Machine-learning estimates for real and hypothetical materials:

Calculations on monoclinic Co3O2F4 (P21/c) with ML-r²SCAN+U yield a log moment slope with log volume of 0.12.
With ML-r2SCAN meta-GGA, we obtain for tetragonal intermetallic Zr2MnZn (P4/mmm) a log moment slope with log volume of 1.21.
With ML-r2SCAN meta-GGA, we obtain for orthorhombic Y2Mn3Al6Ge4 (yttrium manganese aluminum germanide) (Cmmm) a log moment slope with log volume of 1.91.
With ML-r²SCAN+U+rVV10, we obtain for (NH4)2Mn3O8 (P4bm) a log moment slope with log volume of 0.15.
Calculations on monoclinic SrCeI4 (strontium cerium iodide) (C2/c) with ML-r²SCAN+U yield a log moment slope with log volume of 0.11.
Calculations on orthorhombic Mn2CO4 (Pbam) with ML-r²SCAN+U yield a log moment slope with log volume of 0.10.
Calculations on cubic Pt6AgAl3Mn3Cs (Fm-3m) with ML-r2SCAN meta-GGA yield a log moment slope with log volume of 0.25.
Calculations on monoclinic intermetallic Sr12Sn2Ir2Au (C2/c) with ML-r2SCAN meta-GGA yield a log moment slope with log volume of 0.28.
With ML-r2SCAN meta-GGA, we obtain for tetragonal intermetallic Ta3Mn4Pd (P4/mmm) a log moment slope with log volume of 1.42.
Calculations on orthorhombic intermetallic Zr4NiGa3 (Pmm2) with ML-r2SCAN meta-GGA yield a log moment slope with log volume of 2.17.
With ML-r²SCAN+U, we obtain for hexagonal Cs2MnF6 (cesium manganese fluoride) (P63mc) a log moment slope with log volume of 0.05.
Calculations on tetragonal NbCe3Se2O14 (P43212) with ML-r2SCAN meta-GGA yield a log moment slope with log volume of 0.22.
Calculations on orthorhombic TlCe2Br7 (thallium cerium bromide) (Pnma) with ML-r²SCAN+U yield a log moment slope with log volume of 0.00.
Calculations on rhombohedral intermetallic Ir6Zr (R-3m) with ML-r2SCAN meta-GGA yield a log moment slope with log volume of 6.65.
Calculations on monoclinic Ca2Ag3VO6 (calcium silver vanadium oxide) (C2/m) with ML-r2SCAN meta-GGA yield a log moment slope with log volume of 0.77.
With ML-r2SCAN meta-GGA, we obtain for LaMnAl5 (P4/mmm) a log moment slope with log volume of 1.09.
With ML-r²SCAN+U, we obtain for hexagonal Ta8V12Pd5O45 (tantalum vanadium palladium oxide) (P63/mmc) a log moment slope with log volume of 0.41.
Calculations on Ir3La (Imm2) with ML-r2SCAN meta-GGA yield a log moment slope with log volume of 5.32.
Calculations on C8H12MnY2O4S (Pmc21) with ML-r²SCAN+rVV10 yield a log moment slope with log volume of 0.07.
With ML-r2SCAN meta-GGA, we obtain for LiMnTe2 (P-3m1) a log moment slope with log volume of 0.33.
With ML-r²SCAN+U, we obtain for monoclinic CoTiTa2O8 (cobalt titanium tantalum oxide) (C2/m) a log moment slope with log volume of 0.11.
With ML-r²SCAN+U, we obtain for triclinic Sr2La2Ni2TeIrO12 (P-1) a log moment slope with log volume of 0.14.
Calculations on Mg2Cu2IrC3S12 (C2) with ML-r²SCAN+rVV10 yield a log moment slope with log volume of 0.65.
With ML-r2SCAN meta-GGA, we obtain for trigonal intermetallic Nb2Mn4Ga3 (P-3m1) a log moment slope with log volume of 1.11.
Calculations on hexagonal TiRe3Ru2B9 (titanium rhenium ruthenium boride) (P-62m) with ML-r2SCAN meta-GGA yield a log moment slope with log volume of 6.03.
Calculations on orthorhombic intermetallic V3CrMn (Cmcm) with ML-r2SCAN meta-GGA yield a log moment slope with log volume of 5.64.
Calculations on tetragonal NiRhSi2 (nickel rhodium silicide) (P4mm) with ML-r2SCAN meta-GGA yield a log moment slope with log volume of 1.86.
Calculations on monoclinic TiNiGeO5 (Cc) with ML-r²SCAN+U yield a log moment slope with log volume of 0.04.
With ML-r2SCAN meta-GGA, we obtain for tetragonal intermetallic Nb8NiAu3 (P4/mmm) a log moment slope with log volume of 5.55.
With ML-r2SCAN meta-GGA, we obtain for tetragonal intermetallic ZrGa4Os5 (P4/mmm) a log moment slope with log volume of 6.44.
With ML-r²SCAN+U, we obtain for orthorhombic Li2FeO2 (lithium iron oxide) (Immm) a log moment slope with log volume of 0.10.